Estimated by a model fitted to DFT

Within ML-predicted hybrid DFT (HSE06), an aluminum–strontium defect pair (Al_Hf–Sr_Zr) in HfZrO4 in Pc (atomically ordered alloy) is found to have a pairing energy (Al_Hf^0 + Sr_Zr^1+ ⇌ (Al_Hf–Sr_Zr)^1+, positive = bound) of 1.46 eV.
Within ML-hybrid DFT (HSE06), an arsenic–sulfur defect pair (As_Hf–S_O) in HfO2 in Pca2_1 is found to have a pairing energy (As_Hf^1+ + S_O^4+ ⇌ (As_Hf–S_O)^5+, positive = bound) of 0.97 eV.
As on In's site next to C on In's site in bixbyite In2O3 in Ia-3 was studied in estimated hybrid DFT (HSE06), where its pairing energy (Fermi level at the host's own trapped hole's level, positive = bound) equals 0.29 eV.
Mo on Ge's site next to a vacancy of Ge in diamond-cubic Ge in Fd-3m was studied in estimated hybrid DFT (HSE06), where its pairing energy (Fermi energy at mid-gap, positive = bound) equals 2.24 eV.
Within estimated hybrid DFT (HSE06), a boron–boron defect pair (B_In–B_In) in InP is found to have a pairing energy (B_In^0 + B_In^0 ⇌ (B_In–B_In)^0, positive = bound) of -0.24 eV.
A strontium–copper defect pair (Sr_Ga–Cu_i) in beta-Ga2O3 was studied in estimated hybrid DFT (HSE06), where its pairing energy (Sr_Ga^1- + Cu_i^2+ ⇌ (Sr_Ga–Cu_i)^1+, positive = bound) equals 0.98 eV.
A copper–lutetium defect pair (Cu_Si–Lu_Si) in low quartz (SiO2) was studied in ML-hybrid DFT (HSE06), where its pairing energy (Fermi energy at mid-gap, positive = bound) equals 0.01 eV.
Within ML-estimated hybrid DFT (HSE06), C on Ga's site next to interstitial O in wurtzite GaN in P63mc is found to have a pairing energy (C_Ga^2+ + O_i^1+ ⇌ (C_Ga–O_i)^3+, positive = bound) of 1.25 eV.